# Neural-network predictions for real and hypothetical materials (not calculations)

germanium telluride (space group R3m), F at the Te position (F_{Te}) by ML-r2SCAN+rVV10 with HSE06 band edges (remark: further charges may be stable) => (0/−) charge transition level above the VBM 0.34 eV
nickel dioxide (space group P-3m1), Te at the O position (Te_{O}) by ML-r2SCAN+rVV10 with HSE06 band edges (remark: further charges may be stable) => (0/−) charge transition level above the VBM 1.92 eV
MgSnAsSb (space group I212121), Sb monovacancy (V_{Sb}) by ML-DD-RSH-CAM (remark: further charges may be stable) => (0/−) charge transition level above the VBM 0.52 eV
Ba4Ni3O10 (space group Cmce), O-on-Ni antisite (O_{Ni}) by ML-r2SCAN with HSE06 band edges (remark: further charges may be stable) => (0/−) charge transition level above the VBM 1.71 eV